{"formula": "geminite (CuHAsO₄·H₂O)", "xc": "ML-r2SCAN+U", "hydrostatic pressure coefficient of the energy gap [meV/GPa]": -27}